Task: estimate the ML-OFR2 result for Ti4Co21Pt7Rh3 (space group P63/mmc).
Answer: predicted bandgap 0.00 eV

Q: What does ML-DFT (r2SCAN) give for orthorhombic Ni5RuGa6 (space group Cmmm, orthorhombic)?
A: The predicted bandgap is 0.00 eV.

Q: What does ML-DFT (r2SCAN) give for hexagonal LaMn2NiGe2 (space group P-62m, hexagonal)?
A: The predicted bandgap is 0.00 eV.

Q: What does ML-DFT (r2SCAN) give for hexagonal SrAg3As2Pb2 (space group P6mm, hexagonal)?
A: The predicted bandgap is 0.00 eV.